Estimated by a model fitted to DFT

{"formula": "Mo (100)/CoPt (100)", "xc": "ML-r²SCAN+rVV10", "W_sep [J/m²]": 4.86}
{"formula": "Ni3Sn4 (100)/SrSn (001)", "xc": "ML-r²SCAN+rVV10", "W_sep [J/m²]": 1.82}
{"formula": "LaTe (100)/Ni3S2 (10-11)", "xc": "ML-r²SCAN+rVV10", "W_sep [J/m²]": 1.63}
{"formula": "Cu6Sn5 (110)/BaWO4 (001)", "xc": "ML-r²SCAN+rVV10", "remark": "this method failed a lab check: work of separation", "W_sep [J/m²]": 0.52}
{"formula": "Ti5Si3 (10-11)/Cu3NbS4 (110)", "xc": "ML-r²SCAN+rVV10", "remark": "this method failed a lab check: work of separation", "W_sep [J/m²]": 2.17}
{"formula": "Pm-3m TmIn3(100) on P4/mmm CoPt(101)", "xc": "ML-r²SCAN+rVV10", "W_sep [J/m²]": 3.11}
{"formula": "SrTl (100)/AgLaOS (001)", "xc": "ML-r²SCAN+rVV10", "remark": "this method failed a lab check: work of separation", "W_sep [J/m²]": 2.25}
{"formula": "ThNi2 (10-11)/CoF2 (100)", "xc": "ML-r²SCAN+rVV10", "remark": "this method failed a lab check: work of separation", "W_sep [J/m²]": 1.89}
{"formula": "K (100)/VRh3 (100)", "xc": "ML-r²SCAN+rVV10", "W_sep [J/m²]": 1.32}
{"formula": "R-3 Pd20Te7(01-12) on Pm-3m MgAg(110)", "xc": "ML-r²SCAN+rVV10", "W_sep [J/m²]": 2.2}
{"formula": "FeB (210)/Al (110)", "xc": "ML-r²SCAN+rVV10", "W_sep [J/m²]": 2.45}
{"formula": "Nb-terminated Nb2AlC (0001) (211 MAX structure)/Sr (001) interface", "xc": "ML-r²SCAN+rVV10", "remark": "this method has passed no lab check, and failed one on pairs that react", "W_sep [J/m²]": 1.9}
{"formula": "MnAl (001)/PtSb (10-10)", "xc": "ML-r²SCAN+rVV10", "W_sep [J/m²]": 2.35}
{"formula": "Li2O (111) (antifluorite structure)/La (001) interface", "xc": "ML-r²SCAN+rVV10", "remark": "this method failed a lab check: a work of adhesion's change between two substrates", "W_sep [J/m²]": 0.45}
{"formula": "Fd-3m ScNi2(111) on P6/mmm SrAg5(0001)", "xc": "ML-r²SCAN+rVV10", "W_sep [J/m²]": 2.65}
{"formula": "Cmcm La3TaO7(100) on I4/mmm Sr2ZnN2(001)", "xc": "ML-r²SCAN+rVV10", "W_sep [J/m²]": 1.06}
{"formula": "Fe (110)/CuInTe2 (001)", "xc": "ML-r²SCAN+rVV10", "remark": "this method failed a lab check: work of separation", "W_sep [J/m²]": 1.88}
{"formula": "Re(0001) on Sc-ended ScB2(0001) (aluminium diboride structure)", "xc": "ML-r²SCAN+rVV10", "remark": "this method has passed no lab check, and failed one on pairs that react", "W_sep [J/m²]": 4.11}
{"formula": "Pt2Ge3 (001)/Ho (10-10)", "xc": "ML-r²SCAN+rVV10", "W_sep [J/m²]": 3.41}
{"formula": "Pnma Ni2Si(101) on Cmce Ga(100)", "xc": "ML-r²SCAN+rVV10", "W_sep [J/m²]": 2.72}
{"formula": "CuGaSe2 (101)/wurtzite CuI (11-20)", "xc": "ML-r²SCAN+rVV10", "W_sep [J/m²]": 0.35}
{"formula": "ZrPtGe (100)/CrB (111)", "xc": "ML-r²SCAN+rVV10", "W_sep [J/m²]": 3.54}
{"formula": "MoSi2 (110)/K2O (111)", "xc": "ML-r²SCAN+rVV10", "remark": "this method failed a lab check: work of separation", "W_sep [J/m²]": 0.69}
{"formula": "Fd-3m Bi2Ru2O7(100) on Im-3m W(100)", "xc": "ML-r²SCAN+rVV10", "W_sep [J/m²]": 4.54}